a-SiO2/(Eu,Ce)O_x/a-HfO2 (Eu:Ce = 75:25 in the interlayer) / ML-r2SCAN (remark: a learned potential made the glass; this method failed a lab check; the HfO2 is largely crystalline) / threshold shift: -0.43 V
non-crystalline Ge24Sb13Te63 (at.%) / ML-r²SCAN+rVV10 (remark: a learned potential made the glass) / density: 5.6 g/cm³
Ag(100)/1L-GaSe junction / ML-r²SCAN+rVV10 with HSE06 band edges (remark: this method failed a lab check) / electron barrier: 0.6 eV
(31-2) Ta3Hf2C5 surface (C2/m, no. 12) / ML-r2SCAN / adsorption energy of Cl by r2SCAN: -1.8 eV
Cu, dilute-limit Nb incorporation / ML-r2SCAN / heat of solution from its element: 1.3 eV
CoSi2(110)/1L-Sb2Te3 junction / ML-r²SCAN+rVV10 with HSE06 band edges (remark: this method failed a lab check) / electron barrier: -0.1 eV
SnCdAg2Se3S (Cm, no. 8), selenium-site fluorine (FSe) / ML-DD-RSH-CAM (remark: further charges may be stable) / transition level above valence band (+1/0): 1.1 eV
(001) In8Ni28ZnGe3N8 surface (Pm, no. 6) / ML-r2SCAN / adsorption energy of N by r2SCAN: 0.8 eV
AuLa4GeO (Cmcm, no. 63) / ML-HSE06 / estimated band gap: 0.0 eV
amorphous Si50Ta44Ti6 oxynitride with 32% N / ML-r2SCAN (remark: a learned potential made the glass) / formation energy: -2.2 eV/atom
Ga2HgS4 (I-42m, no. 121) / ML-HSE06 / estimated band gap: 2.5 eV
Pd (Fm-3m), Pd migration by the vacancy mechanism, path: the easiest / ML-r²SCAN on a learned potential's paths / migration barrier: 1.0 eV
Hf3Se4I bilayer / ML-r²SCAN+rVV10 (remark: this method failed a lab check) / work of separation: 0.31 J/m²
LaWO4 (C2/c) / ML-HSE06 / estimated band gap: 1.4 eV
KZn4Sb3O9 (P2/c, no. 13) / ML-r2SCAN (remark: without LO-TO splitting) / highest zone-center phonon frequency: 789 cm-1
Al20V2La (Fd-3m, no. 227), neutral vacant vanadium site (Va_V), V-rich / ML-r2SCAN / formation energy: 2.2 eV